A fitted model's guesses for real and hypothetical materials (not calculations).

Calculations on a dilute Ga solute in Zr (P6/mmm) with ML-DFT (r2SCAN) yield a solution energy relative to the elemental solute of -0.85 eV.
Calculations on ThIr2 (I4/mmm, no. 139) with ML-DFT (r2SCAN) yield a shear modulus of 59 GPa.
With ML-r2SCAN+rVV10, we obtain for rhombohedral RbLaO2(0001) with a cubic TiN(100) overlayer (remark: this method failed a lab check) an ideal work of separation of 0.24 J/m^2.
With ML-DFT (r2SCAN), we obtain for the (0001) surface of ScHf5Zn6 (R3m) a γ_surf of 1.76 J/m^2.
Calculations on Zr8Ru2Ni (C2/m, no. 12) with ML-DFT (r2SCAN) yield an estimated band gap Eg of 0.00 eV.
With ML-DFT (r2SCAN), we obtain for Ti7SiNi4Ge15 (P6_222, no. 180) a direction-averaged coefficient of linear thermal expansion (CLTE) at 300 K of 12.3 ppm/°C.
With ML-r2SCAN+rVV10 with HSE06 band edges, we obtain for body-centered cubic Na(111) deposited on rhombohedral AlF3(0001) (remark: this method failed a lab check) an n-type barrier height of 1.87 eV.
With ML-DFT (r2SCAN), we obtain for Cu7Bi2Se2 (C2/m, no. 12) a formation enthalpy of -0.01 eV per atom.
With ML-r2SCAN with HSE06 band edges, we obtain for Mg2Y deposited on In2AsP(001) (remark: this method failed a lab check) an n-type barrier height of -0.33 eV.
Calculations on Cs3Bi7S12 (Pm-3m, no. 221) with ML-r2SCAN+rVV10 yield a conduction-band effective mass of 0.228 m₀.
Calculations on non-crystalline Zr0.31Te0.27La0.25Hf0.17O1.88 with ML-r2SCAN+rVV10 (remark: a learned potential made the glass) yield a density of 6.18 g/cm3.
Calculations on ScPt deposited on O-terminated diamond(110) with ML-r2SCAN with HSE06 band edges (remark: this method failed a lab check) yield an n-type barrier height of 3.75 eV.
Calculations on lithium at the cadmium position (Li_Cd) in ordered Hg0.5Cd0.5S (Pna2_1, no. 33) (in the growth that favours it most) with ML-r2SCAN+rVV10 with HSE06 band edges (remark: further charges may be stable) yield a defect formation energy at mid-gap of 0.40 eV.
With ML-r2SCAN+rVV10, we obtain for C24H34Br2N4NiF4P2S4 (P-1, no. 2) an estimated band gap Eg of 2.07 eV.
With ML-r2SCAN+U+rVV10, we obtain for CaPuBr6 (P2_1/c, no. 14) a conduction-band effective mass of 20.8 m₀.
With ML-DD-RSH-CAM, we obtain for a scandium monovacancy (V_Sc) in Mg2Sc2Te5 (R3m, no. 160) (remark: further charges may be stable) a (−/0) level relative to the valence band maximum of 0.23 eV.